Approximate values from a learned model for known or invented materials (not first-principles results).

Calculations on BaTbPt4 (space group P2/m) with ML-r²SCAN yield a visible light transmittance of a 10 nm film of 22.4 %.
Calculations on Rh2ScO6 (space group P321) with ML-r²SCAN yield a visible light transmittance of a 10 nm film of 55.4 %.
With ML-r²SCAN, we obtain for Sc2ZrB5 (space group Cmcm) a visible light transmittance of a 10 nm film of 33.0 %.
Calculations on Zr12Al3N4 (space group Pmm2) with ML-r²SCAN yield a visible light transmittance of a 10 nm film of 24.4 %.
Calculations on Gd5In2Ga3P20W8 (space group P41) with ML-r²SCAN yield a visible light transmittance of a 10 nm film of 26.0 %.
With ML-r²SCAN, we obtain for HfYCu3 (space group Cmcm) a visible light transmittance of a 10 nm film of 37.9 %.
With ML-r²SCAN, we obtain for Ta2Rh3Si (space group P63/mmc) a visible light transmittance of a 10 nm film of 15.8 %.
Calculations on TeNiAuSi2 (space group I-4m2) with ML-r²SCAN yield a visible light transmittance of a 10 nm film of 26.9 %.
With ML-r²SCAN, we obtain for La6RhIr2Ga (space group R3) a visible light transmittance of a 10 nm film of 30.0 %.
With ML-r²SCAN, we obtain for PrGa2Mo2 (space group I4/mmm) a visible light transmittance of a 10 nm film of 15.6 %.
With ML-r²SCAN, we obtain for Ni3Ge (space group Imma) a visible light transmittance of a 10 nm film of 25.8 %.
With ML-r²SCAN, we obtain for Sr4Al3Zn3Pd4 (space group I41/a) a visible light transmittance of a 10 nm film of 36.1 %.
Calculations on YScMgGa (space group F-43m) with ML-r²SCAN yield a visible light transmittance of a 10 nm film of 21.5 %.
Calculations on Ba3Pd3Ge (space group Cmcm) with ML-r²SCAN yield a visible light transmittance of a 10 nm film of 37.6 %.
Calculations on Bi2CrFe3 (space group P63/mmc) with ML-r²SCAN yield a visible light transmittance of a 10 nm film of 19.9 %.
Calculations on Li4RuSi (space group P4/nmm) with ML-r²SCAN yield a visible light transmittance of a 10 nm film of 43.4 %.
With ML-r²SCAN, we obtain for SrMgPd2Al2 (space group P-3m1) a visible light transmittance of a 10 nm film of 42.8 %.
With ML-r²SCAN, we obtain for Sr6CuAg2 (space group C2/m) a visible light transmittance of a 10 nm film of 59.2 %.
With ML-r²SCAN, we obtain for Ti4Sn2AlN (space group P-3m1) a visible light transmittance of a 10 nm film of 25.2 %.
With ML-r²SCAN, we obtain for NiPt6Cu (space group P4/mmm) a visible light transmittance of a 10 nm film of 17.6 %.
Calculations on HfGe12In3 (space group P4/mmm) with ML-r²SCAN yield a visible light transmittance of a 10 nm film of 11.3 %.
Calculations on Lu2Sc2N3 (space group C2/m) with ML-r²SCAN yield a visible light transmittance of a 10 nm film of 54.5 %.
With ML-r²SCAN, we obtain for Ni4Si2Ir (space group Cmmm) a visible light transmittance of a 10 nm film of 21.3 %.
Calculations on ZnRu4Al8 (space group I4/mmm) with ML-r²SCAN yield a visible light transmittance of a 10 nm film of 41.8 %.
With ML-r²SCAN, we obtain for Ti3V2Sb2RhAu (space group R3m) a visible light transmittance of a 10 nm film of 18.2 %.
With ML-r²SCAN, we obtain for Y8C3Se2 (space group P1) a visible light transmittance of a 10 nm film of 48.4 %.
Calculations on La2Mn2Zn15 (space group R-3m) with ML-r²SCAN yield a visible light transmittance of a 10 nm film of 16.5 %.
With ML-r²SCAN, we obtain for La2Y2MgTiAl (space group Cmmm) a visible light transmittance of a 10 nm film of 23.6 %.
Calculations on Ca3Sc11 (space group Cccm) with ML-r²SCAN yield a visible light transmittance of a 10 nm film of 35.0 %.
Calculations on Ge3Se2 (space group R-3m) with ML-r2SCAN+rVV10 yield a visible light transmittance of a 10 nm film of 16.7 %.
With ML-r²SCAN, we obtain for Y3Zn9In2 (space group Immm) a visible light transmittance of a 10 nm film of 23.2 %.
With ML-r²SCAN, we obtain for CoRuSiGe (space group F-43m) a visible light transmittance of a 10 nm film of 27.1 %.